# Properties predicted by machine learning (not calculations)

1. InAl3N4 (P-43m), Al vacancy, in the growth that favours it most: ML-r2SCAN with HSE06 band edges (remark: further charges may be stable) charge-state -1 formation energy (E$_F$ at the VB maximum) 9.4 eV
2. VW3P4 (Pmm2): ML-r2SCAN product of bulk resistivity and mean free path (ρ$_{0λ}$) along the optimal axis 15 ×10⁻¹⁶ Ω m²
3. ScAg$_2$Ge (F-43m): ML-r2SCAN Fermi-surface rms average of v$_F$ 6.8 ×10⁵ m/s
4. ScPO$_3$ (R3m): ML-r2SCAN S-wave velocity V$_S$ 3.5 km s⁻¹
5. In$_{0.125}$Al$_{0.25}$Ga$_{0.625}$Sb/Ga$_{0.25}$Al$_{0.75}$Sb heterojunction, pseudomorphic on GaSb(001): ML-HSE06 + spin-orbit coupling estimated E$_g$(first layer) 0.8 eV
6. Na2Te (Fm-3m): ML-HSE06 estimated minimum vertical gap between the valence and conduction bands 3.0 eV
7. Ba$_2$Sc$_2$Se$_5$ (C2/c): ML-r2SCAN polaronic binding energy of a conduction electron 73 meV
8. YIr5Ga2 (Immm): ML-r2SCAN D$_{calc}$ 15 g/cm^3